A fitted model's guesses for real and hypothetical materials.

amorphous Pd oxynitride with 80% N by ML-r2SCAN with HSE06's shift (remark: a learned potential made the glass; this method failed a lab check) → estimated Tauc gap 2.3 eV